Machine-learning estimates, not calculations

ML-predicted HSE run on monoclinic HfO2 [P21/c], vacancy of Hf next to a vacancy of Hf finished: pairing energy (neutral pair from neutral constituents, > 0 is attractive) = 1.13 eV
surrogate HSE run on Sc2O3 [Ia-3], W migration by the vacancy mechanism, bixbyite, on Sc's site, paired with a vacancy of Sc, charge 0 finished: migration barrier = 3.07 eV
surrogate r²SCAN run on 4H-SiC [P6_3mc], migration of the Ta interstitial, singly positive finished: migration barrier = 2.41 eV
estimated HSE run on Si2N2O [Cmc21], B on Si's site next to Te on N's site finished: pairing energy ((B_{Si}-Te_{N})^× from B_{Si}′ + Te_{N}^•, > 0 is attractive) = 1.96 eV
ML-HSE run on wurtzite GaN, pair made of a substitutional Be impurity at the Ga site and an interstitial H atom finished: pairing energy (p-type limit, EF = Ev, > 0 is attractive) = 1.24 eV
ML-r²SCAN run on corundum Al2O3 [R-3c], migration of the Ge interstitial, doubly positive finished: migration barrier = 2.51 eV
ML-HSE run on quartz (SiO2) [P3_221], pair made of a vacancy on the O sublattice and an interstitial Cu atom (remark: shallow levels aren't counted) finished: (+/0) CTL above the VBM = 5.53 eV
estimated HSE run on monoclinic ZrO2, pair made of a substitutional As impurity at the Zr site and a substitutional Ba impurity at the Zr site (remark: shallow levels aren't counted) finished: (2+/+) CTL above the VBM = 0.48 eV
estimated HSE run on zinc blende Si0.5Ge0.5 [F-43m], pair made of a substitutional Be impurity at the Si site and a substitutional K impurity at the Si site, long-range-ordered alloy finished: pairing energy ((Be_{Si}-K_{Si})^× from Be_{Si}′′ + K_{Si}^• + h⁺, > 0 is attractive) = 1.15 eV
surrogate HSE run on beta-Ga2O3 [C2/m], Mo on Ga's site next to Zr on Ga's site (remark: shallow levels aren't counted) finished: (3+/2+) CTL above the VBM = 1.7 eV
estimated HSE run on bixbyite In2O3 [Ia-3], Ge on In's site next to Ta on In's site finished: pairing energy (Fermi level at the host's own trapped hole's level, > 0 is attractive) = -0.49 eV
ML-estimated HSE run on c-Si, pair made of an interstitial Cu atom and an interstitial K atom finished: pairing energy ((Cu_{i}-K_{i})^•• from Cu_{i}^• + K_{i}^•, > 0 is attractive) = -0.2 eV